Properties predicted by machine learning for real and hypothetical materials:

* AlBiO<sub>6</sub>Te (P-31c): ML-r2SCAN+rVV10 isotopically pure average lattice thermal conductivity at 300 K (r2SCAN, BTE) 7 W/mK
* PbTiO<sub>3</sub>/Ca<sub>0.5</sub>Pb<sub>0.5</sub>Zr<sub>0.5</sub>Hf<sub>0.5</sub>O<sub>3</sub> heterojunction, strained to PbHfO<sub>3</sub> (001): an ML model of a dielectric-dependent hybrid + SOC (remark: this method failed a lab check) conduction band offset (second layer relative to the first layer) 2.1 eV
* L12 ThRh<sub>3</sub>(110)/B3 AgF(110) stack: ML-r2SCAN+rVV10 with HSE06 band edges (remark: this method failed a lab check) Φ<sub>Bn</sub> 0.0 eV
* AlN(0001)–NbZn<sub>3</sub> interface: ML-r2SCAN with HSE06 band edges (remark: this method failed a lab check) Φ<sub>Bn</sub> 2.6 eV
* 50.4Nb<sub>2</sub>O<sub>5</sub>-49.6TiO<sub>2</sub> glass (mol%): ML-r2SCAN with HSE06's shift (remark: a learned potential made the glass; this method failed a lab check) estimated optical band gap (Tauc) 4.1 eV
* Zn<sub>0.5</sub>Mg<sub>0.5</sub>Se<sub>0.5</sub>Te<sub>0.5</sub>/In<sub>0.375</sub>Al<sub>0.625</sub>As<sub>0.875</sub>Sb<sub>0.125</sub> heterojunction, strained to AlSb (001): ML-HSE06 + SOC (remark: this method failed a lab check) valence band offset (first layer relative to the second layer) -0.7 eV
* Nb<sub>2</sub>Se<sub>9</sub> (P-1), point defect N<sub>Se</sub>: ML-r2SCAN+rVV10 with HSE06 band edges (remark: further charges may be stable) (+1/0) defect level above the top of the valence band 0.4 eV
* ordered Mg<sub>0.125</sub>Cd<sub>0.875</sub>O (P3m1), point defect Al<sub>Mg</sub>: ML-HSE06 hybrid DFT (remark: further charges may be stable) (+1/0) defect level above the top of the valence band 1.5 eV
* ZnCdTe (Zn fraction 0.0625)/CdTe heterojunction, strained to CdTe (001): ML-HSE06 + SOC (remark: this method failed a lab check) valence band offset (first layer relative to the second layer) 0.0 eV
* In<sub>0.0625</sub>Al<sub>0.75</sub>Ga<sub>0.1875</sub>N/InAlN (In fraction 0.125) heterojunction, strained to GaN (10−10): ML-HSE06 + SOC (remark: this method failed a lab check) conduction band offset (second layer relative to the first layer) -0.1 eV
* Pd5Be4Si2 (P-31m): ML-r2SCAN meta-GGA unscreened plasma frequency ω<sub>p</sub> from the r²SCAN functional 5.4 eV
* MgNb<sub>3</sub>Rh<sub>2</sub> (P4/mmm), migration of the Nb vacancy, path: the easiest: ML-r2SCAN on a learned potential's paths migration energy ΔE<sub>m</sub> 1.0 eV